Approximate values: calculated results with some random noise added.

Note on tantalum interstitial migration in HfZrO₄ (HZO) (Pc, ordered ferroelectric, q = +2, unpaired electrons: 1): migration energy barrier along the [0 0 1] direction with approximate r2SCAN meta-GGA is 2.48 eV.
Modelling a tantalum dopant on a zirconium site complexed with a carbon dopant on an oxygen site in monoclinic zirconium dioxide with approximate r2SCAN meta-GGA, one finds that the lowest energy found at a separation of 4.94 Å relative to the nearest-neighbor pair (charge state -1) is about 0.6 eV.
As for In in place of Ge or Si at the interface of Ge on Si0.25Ge0.75(001) (1.59×10¹⁴ per cm²) (remark: the alloy is an ordered stand-in), the interfacial segregation energy relative to bulk Si₀.₂₅Ge₀.₇₅ with approximate HSE06 hybrid DFT comes out at about -0.08 eV.
The approximate HSE06 hybrid DFT value of the interfacial segregation energy relative to bulk GaAs for Se substituting for As at the Al₀.₂₅Ga₀.₇₅As/GaAs(001) heterointerface (1.56×10¹⁴ per cm²) is about -0.04 eV.
At the approximate HSE06 hybrid DFT level, the binding energy Eb (N_O[0] + Y_Al[0] -> (N_O–Y_Al)[0], > 0 is attractive) for N on O's site next to Y on Al's site in alpha-Al2O3 (R-3c) is about 0.3 eV.
The table lists the approximate r2SCAN meta-GGA relative energy (Si site in bulk-like Si₀.₅Ge₀.₅ vs. main interface site) for P substituting for Ge or Si at the Si₀.₅Ge₀.₅/Si(111) heterointerface (1.95×10¹⁴ per cm²) (remark: the alloy is an ordered stand-in) as 0.17 eV.
Within approximate HSE06 hybrid DFT, the metastable (1+/2+) charge transition level below the CBM for a hydrogen interstitial defect complexed with a fluorine dopant on an oxygen site in HfSiO₄ (hafnium silicate) (I4₁/amd) comes to 1.44 eV.
Turning to P-43m Cu3VSe4(110) on Fm-3m NaI(110), the approximate r2SCAN+rVV10 with HSE06 band edges conduction-band edge of Cu₃VSe₄ above that of NaI amounts to -1.28 eV.
At the approximate HSE06 + SOC level, the conduction-band edge of Al₀.₁₈₇₅Ga₀.₈₁₂₅As above that of AlAs for AlAs/Al0.1875Ga0.8125As on GaAs(110) is about -0.07 eV.
With exchange and correlation described by approximate HSE06 hybrid DFT, the interfacial segregation energy relative to bulk In₀.₅Ga₀.₅As for substitutional Mn on the Al, Ga or In site at the In₀.₅Al₀.₅As/In₀.₅Ga₀.₅As(001) heterointerface (1.44×10¹⁴ per cm²) is about -0.03 eV.
The approximate r2SCAN+rVV10 with HSE06 band edges functional places the valence-band edge of HfS₂ above that of SnO for a SnO/HfS₂ heterobilayer (remark: this method failed a lab check: barrier for holes) at about -0.5 eV.
For a PbI₂/GeBi₂Te₄ heterobilayer, the conduction-band edge of PbI₂ above that of GeBi₂Te₄ at the approximate r2SCAN+rVV10 with HSE06 band edges level of theory is about 0.3 eV.
The (1+/2+) charge transition level above the VBM for an oxygen self-interstitial complexed with a hydrogen interstitial defect in α-aluminum oxide (R3̄c), according to approximate PBE0, is about 0.96 eV.
If you need the p-type Schottky barrier height for tetragonal Nb₄N₅(001) on top of cubic SiC₂N₄(100) (remark: this method failed a lab check: a barrier's change between two metals on one substrate), approximate r2SCAN+rVV10 with HSE06 band edges gives 2.36 eV.
Applied to migration of the N_Ge–Va_Ge pair in Ge (germanium) (q = -2, unpaired electrons: 1) (remark: The search reached its limit of time before it had tried every likely hop, so a lower path is likelier than usual; r2SCAN's barrier changed by +0.30 eV from the smaller supercell to the larger, so it may not be converged in the cell's size; At the lowest form or the saddle a carrier is only weakly bound, and spreads over much of the supercell), approximate HSE06 hybrid DFT gives the highest solute-jump saddle-point energy Esp as about 2.46 eV.
Estimated migration barrier in all three dimensions for gallium interstitial migration in Si (silicon) (q = +1) (approximate HSE06 hybrid DFT): 1.5 eV.
